Wherever a method is named below, the value is a machine-learned estimate of what it would give, not a calculation or measurement. Some random noise has been added.

Based on ML-predicted HSE06, the neutral binding energy (referenced to the two isolated neutral defects, positive if pairing is favoured) for the nearest-neighbour pair of S at a site normally held by Mo and O substituting for Mo in monolayer MoTe2 is estimated at about 1.64 eV.
Within ML-predicted r2SCAN+rVV10, the relaxed separation work (lower of the values for leaving the impurity on the film or on the substrate) for the TiAl(101)/polar orthorhombic hafnia-type ZrO2(210) interface with 0.88 ML of O (remark: this method failed a lab check: a work of adhesion's change between two substrates) comes to 1.3 J/m2.
If ML-predicted r2SCAN is used for the Mo interstitial at the buried interface of GdSi-covered Si(110) (remark: an idealized interface), the resulting interfacial dopant segregation energy is -2.6 eV.
If ML-predicted r2SCAN is used for the Pt(001)/paratellurite-type TeO2(101) interface after the addition of B at a coverage of 2/3 ML (remark: not checked against measurements), the resulting relaxed interfacial work of separation is 1.26 J/m².
ML-predicted HSE06 predicts the pairing energy (isolated neutral defects minus neutral pair, positive if bound) for Cr at an interstitial site as a nearest neighbour of F substituting for O in fluorite CeO2 to be 0.5 eV.
Next is Ge occupying one W site paired with one Zn atom adsorbed on the sheet at nearest-neighbour distance in monolayer WSe2, where ML-predicted HSE06 puts the defect binding energy (pair and separate parts all uncharged, positive means bound) at 2.1 eV.
Question: For an extra Na atom between lattice sites at the interface of SiGe(001) with an overlayer of Pd3Sn (remark: an idealized interface), what is the interface segregation energy in ML-predicted r2SCAN? Answer: -0.86 eV.
[ML-predicted HSE06] The pairwise binding energy for O at an interstitial site and an interstitial Cr atom in adjacent positions in the SiGe, ordered as zinc blende (the real alloy is random) lattice (remark: all defects neutral) is about 0.6 eV.
This section concerns W(110) on Ti5Si3(10-10) (Mn5Si3 structure) with O at an areal density of 9.9 nm^-2 where the two meet (remark: not checked against measurements), whose work of adhesion (energy per area to part the interface into relaxed surfaces, leaving the impurity where the energy is lower) in ML-predicted r2SCAN is 1.4 J/m2.
Modelling Ru(0001) bonded to tugarinovite-type MoO2(100) with an amount of C equivalent to 2/3 ML in between (remark: not checked against measurements) with ML-predicted r2SCAN, one finds that the work of separation after relaxation is 0.89 J/m2.
The defect-defect binding energy for S at an interstitial site paired with a single Co atom replacing Si at nearest-neighbour distance in SiGe, ordered as zinc blende (the real alloy is random) (remark: all defects neutral), according to ML-predicted HSE06, is 1.3 eV.
In the case of CuPd(110) on Hf-ended SrHfO3(101) (orthorhombic perovskite structure) with B impurities at 7.5e14 cm⁻² between them (remark: not checked against measurements), the relaxed separation energy per unit area from ML-predicted r2SCAN is 1.8 J/m2.
The ML-predicted r2SCAN data give the relaxed film-substrate work of separation for the Pt(001)/rock salt-type MgO(110) interface with 6.0 O atoms per square nanometre (remark: not checked against measurements) as about 1.41 J/m².
At the ML-predicted HSE06 level, the association energy (energy released on pairing, with all species neutral) for interstitial Ag as a nearest neighbour of Cl on the P sublattice in InP is about 0.0 eV.
Modelling Cr at an interstitial site bound to a single As2V defect in Ge with ML-predicted HSE06, one finds that the attachment energy (one extra neutral interstitial joining a neutral cluster, positive if bound) is 3.1 eV.
